# Neural-network predictions for known or invented materials (not simulated directly)

1. NaNiPS<sub>4</sub> (I4/mcm, #140): ML-r2SCAN+rVV10 mean electron effective mass 0.85 electron masses
2. anhydrous calcium sulfate (P-1, #2): ML-r2SCAN meta-GGA mean electron effective mass 0.64 electron masses
3. Ba4Nb3V3Bi2O22 (P21/c): ML-r2SCAN meta-GGA mean electron effective mass 3.8 electron masses
4. CoAl(BO3)2 (R-3): ML-r2SCAN+U mean electron effective mass 4.8 electron masses